Learned estimates of DFT results for known or invented materials

## glassy TiO₂-ZrO₂-BaO-SiO₂ (20 mol% ZrO₂, 14 mol% BaO and 5 mol% SiO₂, balance TiO₂)
ML-r2SCAN+rVV10 results
remark: a learned potential made the glass
material density: 4.42 g/cc